Machine-learning estimates, not calculations

Q: What does ML-estimated HSE06 give for C on the N site next to a Zr_Si substitution in orthorhombic Si2N2O?
A: The pair binding energy (C_N(-1) + Zr_Si(0) → C_N–Zr_Si(-1)) is -0.17 eV.

Q: What does ML-estimated HSE06 give for a complex of one H atom in an interstitial position and one Ge atom in place of a host Ti atom at nearest-neighbour separation in tetragonal SrTiO3?
A: The binding energy of the neutral pair is -0.03 eV.

Task: estimate the estimated HSE06 result for Si substituting for N directly beside Lu substituting for Si in beta-Si3N4 (P63/m).
Answer: energy released by the reaction Lu_Si(+1) + Si_N(+2) → Lu_Si–Si_N(+3) 4.69 eV

Q: What does ML-predicted HSE06 give for Ge on Al's site next to Mo on Al's site in wurtzite AlN?
A: The binding energy (positive if they attract) (between neutral defects) is 1.2 eV.

Q: What does ML-HSE06 give for Ag occupying one Si site in the first coordination shell of P substituting for Si in diamond cubic Si (Fd-3m)?
A: The binding energy when E_F lies at the conduction band's bottom is 1.43 eV.

Task: estimate the ML-estimated HSE06 result for substitutional Hf on the Y site next to Co at an interstitial site in cubic Y2O3.
Answer: energy released by the reaction Hf_Y(+1) + Co_i(+1) → Hf_Y–Co_i(+2) -0.1 eV

Task: estimate the surrogate HSE06 result for Mo occupying one Al site adjacent to an extra C atom between lattice sites in α-Al2O3.
Answer: Fermi-level-dependent binding energy at mid-gap 1.46 eV

Q: What does estimated HSE06 give for a nearest-neighbor pair of a vacancy on the O site and Sn at a Sc site in bixbyite Sc2O3?
A: The binding energy (positive if they attract) (Sn_Sc(-1) + v_O(+1) → Sn_Sc–v_O(0)) is 1.38 eV.